Neural-network predictions:

With ML-r2SCAN+rVV10 with HSE06 band edges, we obtain for substitutional N on the Te site (NTe) in orthorhombic AuAlTe2 (gold aluminum telluride) [Ibam] (under the most favorable growth conditions for the defect) (remark: further charges may be stable) a formation energy ΔE_f with the Fermi level at the center of the bandgap of 2.98 eV.

With ML-r2SCAN with HSE06 band edges, we obtain for substitutional Mg on the Tl site (MgTl) in monoclinic TlAlO4 (thallium aluminum oxide) [C2/c] (under the most favorable growth conditions for the defect) (remark: further charges may be stable) a formation energy ΔE_f with the Fermi level at the center of the bandgap of 1.30 eV.